compound & symmetry & case & functional & result \\
\hline
BiCuSnS4 & Imma & at 300 K & ML-DFT-r2SCAN & isotopically pure lattice thermal conductivity 2.10 W/(m K) \\
Ba3As2O & Pbam & - & ML-DFT-r2SCAN & mean lattice thermal conductivity with one isotope of each element at 300 K by the Boltzmann equation in r2SCAN 1.14 W/(m K) \\
Cd$_2$Ge$_2$SbAs$_3$ & P4 & calculated at 300 K & ML-r²SCAN+rVV10 & isotopically pure lattice thermal conductivity 4.2 W/(m K) \\
MoBiO$_4$Br & P2$_1$/c & calculated at 300 K & ML-DFT-r2SCAN & isotopically pure lattice thermal conductivity 0.87 W/(m K) \\
GeMnN$_2$ & P3m1 & calculated at 300 K & ML-DFT-r2SCAN & isotopically pure lattice thermal conductivity 43 W/(m K) \\
Be$_3$BaO$_4$ & P$\bar{6}$2c & calculated at 300 K & ML-DFT-r2SCAN & isotopically pure lattice thermal conductivity 9.9 W/(m K) \\
MoY$_3$La$_3$Se$_{11}$ & P2 & calculated at 300 K & ML-r²SCAN+rVV10 & isotopically pure lattice thermal conductivity 1.23 W/(m K) \\
Ir$_4$AlCuS$_8$ & F$\bar{4}$3m & calculated at 300 K & ML-DFT-r2SCAN & isotopically pure lattice thermal conductivity 18.7 W/(m K) \\
Ag$_2$SiSe$_3$ & Cmc2$_1$ & temperature: 300 & ML-r²SCAN+rVV10 & mean lattice thermal conductivity with one isotope of each element at 300 K by the Boltzmann equation in r2SCAN 0.37 W/(m K) \\
Li$_3$P$_{11}$ & Im$\bar{3}$m & - & ML-DFT-r2SCAN & mean lattice thermal conductivity with one isotope of each element at 300 K by the Boltzmann equation in r2SCAN 0.91 W/(m K) \\
AlScY$_2$O$_6$ & P2$_1$/c & calculated at 300 K & ML-DFT-r2SCAN & isotopically pure lattice thermal conductivity 6.8 W/(m K) \\
BeSiS3 & Cc & temperature: 300 & ML-DFT-r2SCAN & mean lattice thermal conductivity with one isotope of each element at 300 K by the Boltzmann equation in r2SCAN 18.2 W/(m K) \\
Pb2ZnWO6 & Pnma & temperature: 300 & ML-DFT-r2SCAN & mean lattice thermal conductivity with one isotope of each element at 300 K by the Boltzmann equation in r2SCAN 1.07 W/(m K) \\
NiSr$_2$O$_3$ & P4$_2$/mmc & - & ML-DFT-r2SCAN & mean lattice thermal conductivity with one isotope of each element at 300 K by the Boltzmann equation in r2SCAN 8.4 W/(m K) \\
C5H6O4S3 & C2/c & at 300 K & ML-r²SCAN+rVV10 & isotopically pure lattice thermal conductivity 1.42 W/(m K) \\
KIn3SnP4 & P3m1 & temperature: 300 & ML-r²SCAN+rVV10 & mean lattice thermal conductivity with one isotope of each element at 300 K by the Boltzmann equation in r2SCAN 6.5 W/(m K) \\
Ti$_4$Li$_5$Sb$_3$As$_4$O$_{28}$ & P6$_3$/m & calculated at 300 K & ML-DFT-r2SCAN & isotopically pure lattice thermal conductivity 2.53 W/(m K) \\
BiSb7Se19 & Pc & temperature: 300 & ML-DFT-r2SCAN & mean lattice thermal conductivity with one isotope of each element at 300 K by the Boltzmann equation in r2SCAN 0.47 W/(m K) \\
Sn$_2$Ag$_2$Cu$_2$FeS$_7$ & P$\bar{4}$m2 & calculated at 300 K & ML-DFT-r2SCAN & isotopically pure lattice thermal conductivity 1.65 W/(m K) \\
Ge5P10Se18S12 & P21/c & - & ML-r²SCAN+rVV10 & mean lattice thermal conductivity with one isotope of each element at 300 K by the Boltzmann equation in r2SCAN 0.89 W/(m K) \\
MgHg2ZnSe4 & I-42m & at 300 K & ML-r²SCAN+rVV10 & isotopically pure lattice thermal conductivity 0.80 W/(m K) \\
cubic antiperovskite Na$_3$HSe & - & calculated at 300 K & ML-r²SCAN+rVV10 & isotopically pure lattice thermal conductivity 2.07 W/(m K) \\
Cs2PtF6 & P-3m1 & at 300 K & ML-DFT-r2SCAN & isotopically pure lattice thermal conductivity 0.94 W/(m K) \\
SrZnSnSe4 & Pnnm & at 300 K & ML-DFT-r2SCAN & isotopically pure lattice thermal conductivity 1.52 W/(m K) \\